According to ML-r²SCAN+rVV10, the (112) surface of PbY2S4 (I-42d) has an ionisation energy of 5.46 eV.

According to ML-r²SCAN, the (110) surface of NaInTe2 (I-42d) has an ionisation energy of 5.59 eV.

According to ML-r²SCAN+rVV10, an Ag3Sn2Si3P6(110) slab (I-43m) has an ionisation energy of 5.14 eV.

According to ML-r²SCAN, a MgCuO2(100) slab (P4/mmm) has an ionisation energy of 4.97 eV.

At the ML-r²SCAN level, a Ba4ZrS6(01-12) slab (R-3c) shows an ionisation energy of 3.44 eV.

At the ML-r²SCAN level, a Cs2KPdCl5(001) slab (P2_1) shows an ionisation energy of 5.28 eV.

At the ML-r²SCAN level, a BeHfO3(10-11) slab (R-3c) shows an ionisation energy of 7.15 eV.

According to ML-r²SCAN, a Pb2Pa2O7(100) slab (P2/c) has an ionisation energy of 5.28 eV.

According to ML-r²SCAN+rVV10, a NdTlOS2(001) slab (P4/nmm) (remark: 4f levels left out) has an ionisation energy of 5.52 eV.

According to ML-r²SCAN, a Li2ZnSiTe4(211) slab (I-42m) has an ionisation energy of 5.29 eV.

According to ML-GGA-PBEsol, a Cs2Y2V2WO12(010) slab (C2/c) has an ionisation energy of 5.25 eV.

According to ML-r²SCAN+rVV10, an As6O13(010) slab (Imm2) has an ionisation energy of 7.81 eV.